Estimates for ideal, clean interfaces

monoclinic Ir₄Si₅(001) deposited on cubic AlP(110) by ML-estimated r²SCAN+rVV10 (remark: this method failed a lab check: work of separation) => work of interfacial separation 1.57 J/m^2
rhombohedral Sr₂NBr(0001) deposited on monoclinic Ag₂SiS₃(10-1) by ML-estimated r²SCAN+rVV10 => work of interfacial separation 0.42 J/m^2
cubic RuAl(100) deposited on rhombohedral Bi₄Se₃(0001) by ML-estimated r²SCAN+rVV10 => work of interfacial separation 3.08 J/m^2
orthorhombic Sr₂PdO₃(001) deposited on trigonal La₂O₃(01-11) by ML-estimated r²SCAN+rVV10 => work of interfacial separation 0.99 J/m^2
Ba(110) in contact with β-gallia-structured Ga₂O₃(100) by ML-estimated r²SCAN+rVV10 (remark: this method failed a lab check: a work of adhesion's change between two substrates) => work of separation (WoS) 1.21 J/m^2
hexagonal Ru₇B₃(11-20) deposited on cubic KBr(110) by ML-estimated r²SCAN+rVV10 (remark: this method failed a lab check: work of separation) => work of interfacial separation 0.79 J/m^2
trigonal BeF₂(10-10) deposited on tetragonal HfO₂(100) by ML-estimated r²SCAN+rVV10 => work of interfacial separation 1.54 J/m^2
tetragonal Hf₂Si(211) deposited on rhombohedral RbNdS₂(0001) by ML-estimated r²SCAN+rVV10 (remark: this method failed a lab check: work of separation) => work of interfacial separation 0.32 J/m^2
L12 VRh₃(100) deposited on rhombohedral Sb(0001) by ML-estimated r²SCAN+rVV10 => work of interfacial separation 2.49 J/m^2
delafossite PtCoO₂(01-12) deposited on orthorhombic InI(001) by ML-estimated r²SCAN+rVV10 (remark: this method failed a lab check: work of separation) => work of interfacial separation 0.93 J/m^2
fluorite-type NiSi₂(111) deposited on hexagonal GaN(0001)A by ML-estimated r²SCAN+rVV10 (remark: this method failed a lab check: work of separation) => work of interfacial separation 3.57 J/m^2
Cmcm HfSi2(021) on P63/mmc CrSb(0001) by ML-estimated r²SCAN+rVV10 => work of interfacial separation 2.73 J/m^2